Calculated results with some random noise added

* Sc2O3 (scandium(III) oxide) [Ia-3, no. 206], Y–vacancy pair moving on the Sc sublattice, bixbyite, triply negative: approximate hybrid DFT (HSE06) migration barrier (along [1 1 -1]) 2.93 eV
* TiO2 (titania) [I4_1/amd, no. 141], diffusion of interstitial Mn, anatase, triply positive, unpaired electrons: 4: approximate hybrid DFT (HSE06) migration barrier (in all three dimensions) 0.81 eV
* HfSiO4 (hafnium orthosilicate) [I4_1/amd, no. 141], diffusion of interstitial Cl, zircon-type, singly negative: approximate hybrid DFT (HSE06) (remark: In r2SCAN a form with the displaced host atom further from the guest, or the host further rearranged, lies up to 0.6 eV below the lowest compact form) migration barrier (along [0 0 1]) 0.15 eV
* LiTaO3 (lithium tantalate) [R3c, no. 161], diffusion of interstitial N, rhombohedral, triply positive: approximate DFT (r2SCAN) migration barrier (within the (0 0 1) plane) 1.19 eV
* Al [Fm-3m], Zn migration by the vacancy mechanism, fcc, on Al's site, paired with a vacancy of Al: approximate DFT (r2SCAN) migration barrier (in all three dimensions) 0.27 eV
* BN (boron nitride) [F-43m, no. 216], diffusion of interstitial Hf, zinc-blende, net charge +4: approximate DFT (r2SCAN) migration barrier (in all three dimensions) 3.95 eV
* Si3N4 (silicon nitride) [P6_3/m, no. 176], diffusion of interstitial S, β-phase, doubly negative: approximate hybrid DFT (HSE06) migration barrier (along [0 0 1]) 0.14 eV
* SiC (silicon carbide) [P6_3mc, no. 186], diffusion of interstitial H, 4H, singly negative: approximate hybrid DFT (HSE06) migration barrier (within the (0 0 1) plane) 2.38 eV